# Properties predicted by machine learning for possibly hypothetical materials

When hexagonal CrFeO<sub>5</sub>Ra<sub>2</sub> (space group P6<sub>3</sub>/mmc) is calculated with ML-r²SCAN+U, the magnetisation is 0.003 T.
When monoclinic Ag<sub>9</sub>Mg<sub>6</sub>Sr<sub>19</sub>Zn<sub>5</sub> (space group Pm) is calculated with ML-r2SCAN, the interband ε2 (5 eV) is 2.37.